# Predictions of a model fitted to DFT for possibly hypothetical materials (not calculations)

When B₄Fe₄SiTi₃ (space group R3m) is calculated with ML-r2SCAN meta-GGA, the modulus of rigidity is 167 GPa.
We ran ML-r2SCAN+rVV10 on C₉H₁₁ClN₂O (space group P1̄) and found that its effective mass of electrons is 5.6 m₀.
We ran ML-HSE06+SOC on AlAs0.5P0.5/In0.0625Al0.375Ga0.5625As on In0.375Al0.625As(001) (remark: this method failed a lab check) and found that its Ev(AlAs₀.₅P₀.₅) - Ev(In₀.₀₆₂₅Al₀.₃₇₅Ga₀.₅₆₂₅As) is -0.46 eV.
When the (101̄1) surface plane of GaH₃O₃ (space group R3̄) is calculated with ML-r2SCAN meta-GGA, the specific surface energy is 0.69 J/m2.
When Cr2AlBN3H3 (space group Cmc21) is calculated with ML-HSEsol, the static dielectric constant is 9.0.
We ran ML-r2SCAN meta-GGA on the a-HfO₂–crystalline Mo₃VN₄ interface, with 7 O/nm² at the interface (remark: a learned potential made the glass; this method failed a lab check) and found that its metal gate effective work function is 5.42 eV.
When Cr2USe6 (space group C2/m) is calculated with ML-r2SCAN+rVV10, the formation energy is -0.95 eV/atom.
When the La–Mo antisite pair in La₆MoO₁₂ (space group R3̄) (charge: 0) is calculated with ML-r2SCAN meta-GGA, the total energy change on exchanging the positions of two nearby atoms is 1.30 eV.
When the (010) surface plane of Cd₅Ga₂Sb₂Se₅ (space group Imm2) is calculated with ML-r2SCAN+rVV10, the E_vac − E_VBM is 5.23 eV.
When La(111) bonded to BaO-terminated BaZrO₃(001) is calculated with ML-r2SCAN+rVV10 with HSE06 band edges, the n-type Schottky barrier height is 0.40 eV.
When KSmS₂(0001) on MgTe(101̄0) is calculated with ML-r2SCAN+rVV10 with HSE06 band edges (remark: 4f levels left out), the Ev(KSmS₂) - Ev(MgTe) is 2.56 eV.
We ran ML-r2SCAN+rVV10 on Ca₄Se₅Sn (space group Pc) and found that its predicted band-gap energy is 1.25 eV.
We ran ML-r2SCAN meta-GGA on the (001) surface plane of Ce₂O₂Tl (space group I4/mmm) and found that its work function φ is 3.80 eV.
We ran ML-r2SCAN meta-GGA on amorphous (Sc₂O₃)₀.₃₈(Al₂O₃)₀.₃₆(Ta₂O₅)₀.₂₆ (remark: a learned potential made the glass) and found that its predicted band gap (tail states included) is 3.94 eV.
When Y26Mg4Ru3Rh5 (space group P-1) is calculated with ML-r2SCAN+rVV10, the modulus of rigidity is 23.3 GPa.
We ran ML-r2SCAN meta-GGA on the (100) surface plane of CaGe₂Th₂ (space group P4/mbm) and found that its work function φ is 3.13 eV.
When the β-Al₀.₂₅In₀.₂₅Ga₁.₅O₃/β-AlGaO₃ interface, coherently strained to (001)-oriented β-Ga₂O₃ is calculated with an ML model of a dielectric-dependent hybrid+SOC (remark: this method failed a lab check), the Ev(β-Al₀.₂₅In₀.₂₅Ga₁.₅O₃) - Ev(β-AlGaO₃) is 0.12 eV.
When InNRhSr₂ (space group P4/mmm) is calculated with ML-r2SCAN meta-GGA, the modulus of rigidity is 32.5 GPa.
We ran ML-r2SCAN meta-GGA on a Pt₅Ga₃/SiGe(100) stack and found that its energy per unit interface area is -0.07 J/m2.
When melt-quenched amorphous Si0.79B0.21O0.55N0.897 is calculated with ML-r2SCAN meta-GGA (remark: a learned potential made the glass), the static relative permittivity εr is 6.28.
When Pt(111) bonded to zinc blende-type BN(110) is calculated with ML-r2SCAN+rVV10 (remark: this method failed a lab check), the interface separation energy is 1.67 J/m2.
We ran ML-r2SCAN meta-GGA on Zr3Ni3Lu2 (space group Cmcm) and found that its modulus of rigidity is 26.7 GPa.
We ran ML-r2SCAN+rVV10 with HSE06 band edges on a Nb-on-Ba substitution in BaS₄Sm₂ (space group Pnma) (remark: further charges may be stable; 4f levels left out) and found that its trap level Et − Ev (+1/0) is 1.84 eV.
When the (112) surface plane of BaCaN₂Rh₂ (space group P4̄m2) is calculated with ML-r2SCAN meta-GGA, the specific surface energy is 1.09 J/m2.